Estimated by a model fitted to DFT

When CoO(100) on tetragonal GeO₂(110) is calculated with ML-r²SCAN+rVV10, the W_sep is 1.04 J/m².